Estimates for ideal, clean interfaces

{"formula": "PdSi(011) [Pnma] on a RuAl(111) [Pm-3m] substrate", "xc": "ML-r²SCAN+rVV10", "ideal work of separation (W_sep) [J m-2]": 5.04}
{"formula": "YCu5(11-21) [P6/mmm] on a TaNi2(112) [I4/mmm] substrate", "xc": "ML-r²SCAN+rVV10", "ideal work of separation (W_sep) [J m-2]": 4.05}